A fitted model's guesses for materials that may not exist.

1. crystalline HfZr on amorphous Al2O3: ML-r²SCAN (remark: a learned potential made the glass; this method failed a lab check) gate electrode EWF 3.6 eV
2. Mg2TiSiN4 (Pmn21): ML-r²SCAN bulk modulus B0 167 GPa
3. CsNaTe (P4/nmm), nitrogen on the tellurium site: ML-HSE06 (remark: further charges may be stable) charge-state transition level (0/-1) referenced to the VBM 2.5 eV
4. RhGe2 (C2/m): ML-r²SCAN bulk modulus B0 139 GPa
5. CaCu3O4 (Cmmm), (131) surface: ML-r2SCAN+U+rVV10 surface energy 1.2 J/m^2
6. CaWO4 (I41/a), fluorine on the oxygen site: ML-HSE06 (remark: further charges may be stable) charge-state transition level (0/-1) referenced to the VBM 5.4 eV
7. RbOSiN (Pbcm), (010) surface: ML-r2SCAN+rVV10 ionization potential (IP) 2.5 eV
8. LiTiRhO4 (P43): ML-r2SCAN+U shear modulus G 56 GPa